Surrogate-model predictions

1. R-3c Al6Ge5(10-11) on P3121 AlPO4(10-10): ML-estimated r2SCAN+rVV10 interface separation energy 1.09 J m-2
2. Rb$_{2}$PtS$_{2}$(011) (Immm) with a SrZn$_{2}$P$_{2}$(0001) (P$\bar{3}$m1) overlayer: ML-estimated r2SCAN+rVV10 interface separation energy 0.46 J m-2
3. Pd$_{4}$S(110) (P$\bar{4}$2$_{1}$c) with a PdGe(011) (Pnma) overlayer: ML-estimated r2SCAN+rVV10 interface separation energy 3.09 J m-2
4. BaS(100) (Fm$\bar{3}$m) with a NdMg$_{2}$(100) (Fd$\bar{3}$m) overlayer: ML-estimated r2SCAN+rVV10 (remark: this method failed a lab check: work of separation) interface separation energy 0.88 J m-2
5. Pm-3m YMg(110) on Fdd2 Y3Ge5(010): ML-estimated r2SCAN+rVV10 interface separation energy 1.97 J m-2
6. Ca(111)/NiGe(011): ML-estimated r2SCAN+rVV10 (remark: this method has passed no lab check, and failed one on pairs that react) work of interfacial separation per unit area 2.41 J m-2
7. Imma BaAg2(121) on P63/mmc V2AlC(0001): ML-estimated r2SCAN+rVV10 interface separation energy 2.21 J m-2
8. KBiS$_{2}$(10$\bar{1}$4) (R$\bar{3}$m) with a LiI(110) (Fm$\bar{3}$m) overlayer: ML-estimated r2SCAN+rVV10 interface separation energy 0.33 J m-2
9. Ba$_{3}$P$_{14}$(010) (P2$_{1}$/c) with a SiO$_{2}$(100) (P4$_{1}$2$_{1}$2) overlayer: ML-estimated r2SCAN+rVV10 interface separation energy 1.6 J m-2
10. Ag$_{2}$SO$_{4}$(111) (Fddd) with a Th$_{3}$P$_{4}$(110) (I$\bar{4}$3d) overlayer: ML-estimated r2SCAN+rVV10 interface separation energy 1.99 J m-2
11. CaAgAs(0001) (P$\bar{6}$2m) with a K$_{2}$S$_{3}$(110) (Cmc2$_{1}$) overlayer: ML-estimated r2SCAN+rVV10 interface separation energy 0.77 J m-2
12. P63/mmc Ti2AlN(0001) on Pm-3n Nb3Sn(110): ML-estimated r2SCAN+rVV10 interface separation energy 4.07 J m-2
13. I4/mmm VNi3(112) on I222 Ag2BaSnSe4(010): ML-estimated r2SCAN+rVV10 (remark: this method failed a lab check: work of separation) interface separation energy 1.93 J m-2
14. CuRhO$_{2}$(10$\bar{1}$4) (R$\bar{3}$m) with a Nb$_{3}$B$_{4}$(001) (Immm) overlayer: ML-estimated r2SCAN+rVV10 (remark: this method failed a lab check: work of separation) interface separation energy 4.34 J m-2
15. Pm-3m AuZn(111) on Pnma Sb2S3(100): ML-estimated r2SCAN+rVV10 (remark: this method failed a lab check: work of separation) interface separation energy 0.59 J m-2
16. Cu$_{3}$Au(100) (Pm$\bar{3}$m) with a Sr$_{2}$Nb$_{5}$O$_{9}$(001) (P4/mmm) overlayer: ML-estimated r2SCAN+rVV10 interface separation energy 1.35 J m-2
17. Bi$_{4}$Te$_{3}$(10$\bar{1}$4) (R$\bar{3}$m) with a TiRe(111) (Pm$\bar{3}$m) overlayer: ML-estimated r2SCAN+rVV10 (remark: this method failed a lab check: work of separation) interface separation energy 3.02 J m-2
18. P4/mmm MnIr(110) on P2/c ScTaO4(110): ML-estimated r2SCAN+rVV10 (remark: this method failed a lab check: work of separation) interface separation energy 1.42 J m-2
19. Sr(001) on PtSi(011) (MnP structure): ML-estimated r2SCAN+rVV10 (remark: this method has passed no lab check, and failed one on pairs that react) work of interfacial separation per unit area 2.19 J m-2
20. Sr$_{2}$In$_{2}$O$_{5}$(100) (Ima2) with an InAs(100) (F$\bar{4}$3m) overlayer: ML-estimated r2SCAN+rVV10 interface separation energy 2.59 J m-2
21. CaO(100) (Fm$\bar{3}$m) with a NbB(001) (Cmcm) overlayer: ML-estimated r2SCAN+rVV10 (remark: this method failed a lab check: work of separation) interface separation energy 1.18 J m-2
22. ScB$_{12}$(100) (Fm$\bar{3}$m) with a HoTl(100) (Pm$\bar{3}$m) overlayer: ML-estimated r2SCAN+rVV10 interface separation energy 3.79 J m-2
23. La$_{2}$O$_{2}$S(01$\bar{1}$1) (P$\bar{3}$m1) with a Cu$_{3}$Al(001) (Pmmn) overlayer: ML-estimated r2SCAN+rVV10 (remark: this method failed a lab check: work of separation) interface separation energy 0.92 J m-2
24. W$_{5}$Si$_{3}$(110) (I4/mcm) with a FePd(101) (P4/mmm) overlayer: ML-estimated r2SCAN+rVV10 interface separation energy 3.9 J m-2